These calculated values have been blurred a little, so none is exact

formula	symmetry	system	functional	reaction energy gain for W_Hf(-1) + v_O(-1) → W_Hf–v_O(-2) [eV]
monoclinic HfO2	P21/c	nearest-neighbor pair of a vacant O site and a W_Hf substitution	approximate HSE06	1.97